Machine-learning estimates, not calculations

monoclinic HfO2, substitutional lithium on the hafnium sublattice next to niobium on the hafnium site; ML-predicted HSE06 (remark: shallow levels aren't counted); transition level above valence band (-3/-4) 5.29 eV
bixbyite In2O3, complex of a single In vacancy and the Y_In substitutional defect at nearest-neighbour separation; ML-estimated HSE06; defect-pair binding energy for Y_In(0) + v_In(+1) → Y_In–v_In(+1) 0.35 eV
monoclinic ZrO2, Ag on Zr's site next to Cl on O's site; surrogate HSE06 (remark: shallow levels aren't counted); transition level below conduction band (+3/+1) 4.52 eV
4H-SiC, Mg substituting for Si and substitutional B on the C site on neighbouring sites; estimated HSE06 (remark: shallow levels aren't counted); E(+1/0) − E_VBM 0.43 eV
anatase TiO2, first-neighbour pair formed by the Co_i defect and Ag substituting for Ti; surrogate HSE06 (remark: shallow levels aren't counted); +2/+1 charge-state transition energy above the VBM 1.35 eV
fluorite CeO2, complex of magnesium on the cerium site and the oxygen vacancy; surrogate HSE06 (remark: shallow levels aren't counted); transition level above valence band (0/-1) 3.19 eV
HfZrO4 [Pc], Ag in place of one Zr atom paired with an In_Zr substitution, an ordered alloy; estimated HSE06 (remark: shallow levels aren't counted); 0/-1 thermodynamic level (from VBM) 0.92 eV
c-Si, complex of magnesium substituting for silicon and platinum substituting for silicon; ML-estimated HSE06; binding energy (positive if they attract) (Fermi level at the conduction band's bottom) 0.84 eV
β-Si3N4, O_N-Y_Si pair; estimated HSE06; binding energy (positive if they attract) (O_N(-3) + Y_Si(-1) → O_N–Y_Si(-4)) -0.59 eV
zincite (ZnO), Br on O's site next to Zn on O's site; ML-HSE06; stabilization energy of the pair in Br_O(+1) + Zn_O(+2) → Br_O–Zn_O(+3) -0.45 eV
rock-salt MgO, N on the O sublattice and one La atom in place of a host Mg atom on neighbouring sites; ML-HSE06 (remark: shallow levels aren't counted); E(+2/+1) − E_VBM 0.62 eV
quartz (SiO2) [P3221], Se in place of one O atom next to a missing Si atom; estimated HSE06; fixed-charge binding energy (q = -4) 1.77 eV
tetragonal SrTiO3, substitutional Mg on the Sr site next to the Re_Sr substitutional defect; estimated HSE06; complex binding energy for total charge +1 0.04 eV
rutile SnO2, Be on Sn's site next to Y on Sn's site; ML-estimated HSE06 (remark: shallow levels aren't counted); position of the -2/-3 level above the VBM 2.25 eV
fluorite CaF2, complex of Sn substituting for Ca and an extra, interstitial H atom; ML-HSE06; energy lowering upon pairing, Sn_Ca(+2) + H_i(+1) → Sn_Ca–H_i(+3) -0.63 eV
Al2O3 [C2/m], As migration by the interstitial mechanism, θ-phase, charge +1; ML-predicted r2SCAN; energy barrier for diffusion (excluding formation) 0.43 eV
crystalline InGaZnO4, with Ga and Zn ordered in rows, Hf_In-P_In complex; ML-estimated HSE06 (remark: shallow levels aren't counted); position of the +3/+1 level above the VBM 2.54 eV
CuAu-I ordered InGaAs2, Ta on Ga's site next to interstitial Mn, an ordered alloy; surrogate HSE06 (remark: shallow levels aren't counted); depth of the +2/+1 level below the CBM 0.41 eV
wurtzite GaN, single Zn atom replacing Ga directly beside one Sr atom in place of a host Ga atom; estimated HSE06 (remark: shallow levels aren't counted); (0/-1) level measured from the valence band maximum 0.64 eV
zinc-blende AlAs, substitutional P on the As site with the C-on-Al substitution as its nearest neighbour; ML-estimated HSE06; binding energy for C_Al(0) + P_As(0) → C_Al–P_As(0) 0.36 eV
h-BN [P63/mmc], nearest-neighbor pair of a copper interstitial and a Mg_B substitution; ML-HSE06 (remark: shallow levels aren't counted); (0/-2) level measured from the valence band maximum 5.34 eV
Ga2O3, Mo substituting Ga and migrating via a Ga vacancy in charge state -2, β-phase; estimated HSE06; activation energy for migration 2.73 eV
zinc-blende GaAs, missing gallium atom next to an extra, interstitial chlorine atom; ML-estimated HSE06; complex binding energy with E_F at mid-gap 2.06 eV
orthorhombic Si2N2O, nearest-neighbor pair of a Zr_Si substitution and Cl in place of one O atom; ML-estimated HSE06; charge-conserving binding energy for Cl_O(+1) + Zr_Si(0) → Cl_O–Zr_Si(+1) 0.58 eV
HfSiO4, mobile interstitial Mo in the +3 charge state, zircon-type; surrogate HSE06; migration barrier 1.22 eV
rhombohedral LaAlO3, Li_La substitution paired with Mn replacing an Al atom; ML-predicted HSE06 (remark: shallow levels aren't counted); transition level above valence band (-3/-4) 5.16 eV
cubic Y2O3 [Ia-3], nearest-neighbour pair of one Si atom in place of a host Y atom and the Li-on-Y substitution; ML-estimated HSE06; association energy for Li_Y(+1) + Si_Y(+1) → Li_Y–Si_Y(+2) 1.14 eV
cubic ZnSe, first-neighbour pair formed by substitutional F on the Se site and the Sn_Zn substitutional defect; ML-HSE06 (remark: shallow levels aren't counted); E(+3/+1) − E_VBM 0.76 eV
zinc-blende GaP, substitutional Sn on the Ga site and the Ag_Ga substitutional defect side by side; surrogate HSE06; binding energy when E_F lies at the valence band's top 0.14 eV
beryllium monoxide [P6<sub>3</sub>mc, #186], interstitial vanadium diffusion, wurtzite, +2 charge state; surrogate DFT-r2SCAN; migration barrier 1.83 eV
rhombohedral LiTaO3, diffusing Hf interstitials in charge state +2; ML-r2SCAN; hopping barrier for long-range diffusion 2.26 eV
hexagonal La2O3, nearest-neighbor pair of an extra, interstitial C atom and C substituting for La; ML-estimated HSE06; energy gain upon C_La(-1) + C_i(-2) → C_La–C_i(-3) 3.21 eV